{"compound": "Br12 Cs4 Mn1 Sb1", "space_group": "P4/mmm", "method": "ML-r²SCAN+U+rVV10", "electron mass (in the ab plane) [m_e]": 1.0}
{"compound": "Ca3C3Se", "space_group": "P-6m2", "method": "ML-DFT (r2SCAN)", "electron mass (in the ab plane) [m_e]": 2.2}